Properties predicted by machine learning for known or invented materials (not first-principles results)

Compound & Space group & System & Theory & Remark & Result \\
\hline
AgLaO3 & C2/c & - & ML-r2SCAN & without LO-TO splitting & highest-frequency Γ mode without LO–TO splitting 623 1/cm \\
Ni9Ge2Si & P-3m1, trigonal & v_{Ni}[0], under nickel-rich conditions & ML-r2SCAN & - & formation enthalpy 0.8 eV \\
NaEuSbS4 & Ama2 & (010) surface, from the bulk band edges & ML-r2SCAN & - & VBM depth below vacuum 4.0 eV \\
Co2Al3Ca4Si6 & P4_332, cubic & - & ML-r2SCAN & - & electrical resistivity at 300 K 71 uOhm cm \\